ML estimates for possibly hypothetical materials (not simulated directly):

RbCeHgO3 (10-1) [C2/m], from the bulk band edges | ML-DFT-HSE06 | VBM depth below vacuum 4.7 eV
Al4SbAs3 (210) [P-43m], from the bulk band edges | ML-DFT-HSE06 | VBM depth below vacuum 5.5 eV